{"formula": "CuSrI4O12", "sg": "C2", "xc": "ML-r²SCAN+U and HSE06", "strongest infrared line's intensity [km/mol]": 1703}
{"formula": "CaF2(111) grown on PbZrO3(100)", "xc": "ML-r²SCAN+rVV10", "interface dipole [eV]": -0.25}
{"formula": "FeIF5", "sg": "C2/c", "xc": "ML-r²SCAN+U+rVV10 shifted to the HSE06 gap", "onset of direct absorption at 1 per μm [eV]": 2.57}
{"formula": "Zr2Zn15Al2", "sg": "R-3m", "xc": "ML-r²SCAN", "Poisson ratio": 0.238}
{"formula": "Mg6GaNi4Ag", "sg": "Cmcm", "xc": "ML-r²SCAN", "width of hyperbolic range [eV]": 0.000}
{"formula": "Ta9Mn6Nb2Pt", "sg": "Pmc2_1", "xc": "ML-r²SCAN", "daylight through a 10 nm film [%]": 14.1}
{"formula": "Rb8Li8Cu7CoO16", "sg": "Cm", "xc": "ML-r²SCAN", "cohesive energy [eV/atom]": 3.74}
{"formula": "La2ZrRh3", "sg": "C2/m", "xc": "ML-r²SCAN", "elastic constant (C33) [GPa]": 139}
{"formula": "Y2ZnO4", "sg": "C2/m", "xc": "ML-r²SCAN shifted to the HSE06 gap", "onset of direct absorption at 10 per μm [eV]": 5.84}
{"formula": "TeSc2O6", "sg": "C2/c", "xc": "ML-r²SCAN+rVV10 and r²SCAN", "hole Frohlich coupling": 4.1}
{"formula": "KGaSnTe3", "sg": "Cmcm", "xc": "ML-r²SCAN+rVV10", "formation energy with spin-orbit coupling [eV/atom]": -0.59}
{"formula": "CaLa2Ni9", "sg": "R-3m", "xc": "ML-r²SCAN", "reflectance (650 nm) [%]": 59.5}
{"formula": "NdBe13", "sg": "Fm-3c", "xc": "ML-r²SCAN", "interband ε2 (3 eV)": 13.7}
{"formula": "YTaZr", "sg": "P4/nmm", "xc": "ML-revTPSS", "states at Fermi level [per eV per atom]": 1.27}
{"formula": "C2H8MnMoN2O4", "sg": "P21/c", "xc": "ML-r²SCAN+rVV10 shifted to the HSE06 gap", "onset of direct absorption at 10 per μm [eV]": 4.44}
{"formula": "LaRuRhGa2", "sg": "P4/nmm", "xc": "ML-r²SCAN", "plasmonic quality −ε1/ε2 at 633 nm": 0.16}